Estimates, from a fitted model

Columns: ML-estimated modulus of rigidity [GPa]; ML-estimated volume per atom [Å³]; ML-estimated formation enthalpy [eV/atom]
Nd2SrAl0.6Ga1.4O7, 81 12.5 -3.25
ZnCdGe$_{2}$As$_{4}$, 34.2 24 -0.17
Rh$_{0.94}$Ir$_{0.06}$, 155 13.8 0.02
SrCoF$_{4}$, 30.0 14.1 -3.23
triclinic Rb$_{2}$Tl$_{4}$O$_{7}$ (P$\bar{1}$), 20.7 17.7 -1.00
Ni$_{2}$Pb$_{3}$Pt, 35.8 19.4 -0.14
BaDy$_{15}$Co$_{6}$Ge$_{23}$, 52 20 -0.77